Estimates, from a fitted model

Columns: ML-estimated bandgap [eV]; ML-estimated atomic volume [Å³/atom]; ML-estimated energy of formation [eV atom⁻¹]; ML-estimated thermal conductivity [W/(m K)]
Bi0.46Sb1.54Te2.72S0.28: 0.27 31.6 -0.14 0.9
Na4MgSn2Se6: 1.98 25.4 -1.0 0.66
PbBrF0.95H0.05: 3.92 22.2 -1.7 0.52
EuBaS2: 1.97 29.3 -2.4 2.1
Tm5NaSrO9: 5.55 13.78 -3.6 1.6
Ag4Zn2Eu2Ge2Se11: 1.58 24.2 -0.76 0.60
AlGaIn2As4: 1.19 25.0 -0.39 5.3
EuV2Ga0.6Bi0.4O8: 2.74 13.54 -2.6 2.4
Bi3Sb0.92B0.08O7: 2.92 14.96 -1.4 1.0
Sr3Al2Ge3CuO13: 3.32 13.73 -2.7 2.2
SrLa2Ti2.95Ru0.05O10: 3.06 12.59 -3.5 1.6
VS3: 0.92 17.84 -0.8 3.8
HgLiKS2: 2.20 23.3 -1.0 1.1
Ba3.6Sr0.4Ta2O9: 4.54 17.00 -3.3 1.6
Li2Au4S3: 1.75 19.30 -0.48 1.2
Ga0.84Hg0.1Sb0.9Te0.16: 0.62 29.2 -0.22 2.5
K2SnN6H12: 3.49 10.97 -0.29 2.0
BaRb2GeTe4: 1.57 39.0 -1.1 0.67
GeS1.72Se0.28: 2.96 25.1 -0.43 2.8
CsO2.85S0.15: 3.32 20.8 -0.9 0.64
Sr3Bi1.06N0.9409S0.0291O0.05: 0.87 28.5 -1.1 1.4
B0.98Ga0.02N: 5.89 7.52 -1.3 130
CO1.99S0.01: 8.90 14.61 -1.4 5.6
Tl0.75Li0.25I: 2.84 37.2 -0.8 0.29
Rb4SnBr6: 3.52 38.2 -1.7 0.39
Nb3F8 [P-3m1]: 1.35 13.13 -3.0 3.0
MgGeP2: 2.08 21.9 -0.41 21
AgRbSe: 1.41 28.4 -0.79 0.9
NaDyZnSe3 [Cmcm]: 2.44 24.8 -1.5 1.3
In2AgO3I: 2.06 18.63 -1.3 1.8
BiCl6Ga: 3.47 28.9 -1.2 0.63
Sn6Te10Pb: 0.26 31.8 -0.27 0.58